Task: estimate the ML-r²SCAN+rVV10 result for CuZn(110) on Ta2O5(100) (B-type pentoxide structure) (remark: this method failed a lab check).
Answer: work of separation 0.70 J/m²

Task: estimate the ML-r²SCAN+rVV10 result for Ti3As4Se11 (space group P-3m1, no. 164).
Answer: formation energy -0.61 eV/atom

Q: What does ML-r²SCAN+rVV10 with HSE06 band edges give for Fm-3m Au(111) on I4/mmm Ba4Sb2O(101) (remark: this method failed a lab check)?
A: The electron barrier is 0.62 eV.

Task: estimate the ML-r²SCAN with HSE06's shift result for 82.4TiO2·17.6In2O3 glass (remark: a learned potential made the glass; this method failed a lab check).
Answer: estimated Tauc gap 3.98 eV